A machine-learned model estimated all of the following values to approximate the stated functional; they are not calculations or measurements. Some random noise has been added.

The value we adopt for the ML-estimated HSE06 neutral-state binding energy of O at a site normally held by Se paired with the S interstitial at nearest-neighbour distance in zinc-blende ZnSe is 2.1 eV.
With exchange and correlation described by ML-estimated HSE06, the binding energy (drop in energy from two distant neutral defects to one neutral pair) for one H atom in an interstitial position adjacent to La occupying one Zr site in HfZrO4 is 4.7 eV.
The binding energy (drop in energy from two distant neutral defects to one neutral pair) obtained with ML-estimated HSE06 for Ti at a site normally held by Al and Te substituting for N side by side in wurtzite AlN is 1.4 eV.
Based on ML-estimated HSE06, the pair binding energy for the S_N substitutional defect as a nearest neighbour of Cl on the N sublattice in BN (F-43m) (remark: all defects neutral) is estimated at 1.26 eV.
Within the ML-estimated HSE06 approximation, the pair stabilization energy (energy saved by combining two neutral defects into a neutral complex) for a defect pair in AlN (P63mc) with As on the N sublattice next to the As-on-N substitution takes the value about 0.43 eV.
ML-estimated HSE06 predicts the pair binding energy (energy of the isolated neutral defects minus that of the neutral pair) for Bi occupying one O site paired with substitutional Fe on the La site at nearest-neighbour distance in La2O3 to be about 2.9 eV.
We consider the nearest-neighbour pair of the N_O substitutional defect and a single Sc interstitial in rock-salt MgO, for which the ML-estimated HSE06 binding energy (drop in energy from two distant neutral defects to one neutral pair) is 5.73 eV.
As for Ge at a site normally held by W and a single Se vacancy side by side in monolayer WSe2 (remark: all defects neutral), the pair binding energy with ML-estimated HSE06 comes out at 1.5 eV.
ML-estimated HSE06 neutral complex binding energy for a complex of the Bi-on-O substitution and a single Sr atom replacing In at nearest-neighbour separation in In2O3: 1.53 eV.
The value we adopt for the ML-estimated HSE06 defect-pair binding energy of an interstitial Zn atom with Ca substituting for Sr as its nearest neighbour in tetragonal SrTiO3 (remark: all defects neutral) is about 1.23 eV.
The ML-estimated HSE06 value of the defect-pair binding energy for a complex of an interstitial Au atom and one Ru atom in an interstitial position at nearest-neighbour separation in orthorhombic Si2N2O (remark: all defects neutral) is 3.6 eV.
In ML-estimated HSE06, the neutral-pair binding energy (positive when the pair is more stable than its separate neutral parts) associated with a complex of the Ca_Si substitutional defect and one W atom in place of a host Si atom at nearest-neighbour separation in SiC (P63mc) is about 1.24 eV.
Evaluating the binding energy (drop in energy from two distant neutral defects to one neutral pair) for a complex of an interstitial vanadium atom and Nb substituting for Zr at nearest-neighbour separation in ZrO2 (P21/c) with ML-estimated HSE06 gives about 0.5 eV.
For a system consisting of the first-neighbour pair formed by the Li_i defect and the Pd_i defect in SnO2, the ML-estimated HSE06 complex binding energy (sum of the two neutral formation energies minus that of the neutral pair) is about 0.5 eV.
Estimated pair binding energy (neutral charge states, negative if unbound) for 4H-SiC with the Ta-on-Si substitution sitting right next to the Ru_Si substitutional defect (ML-estimated HSE06): about 2.3 eV.
As for the Ru interstitial immediately neighbouring an interstitial Al atom in BAs, the pair binding energy (neutral charge states, negative if unbound) with ML-estimated HSE06 comes out at 1.2 eV.
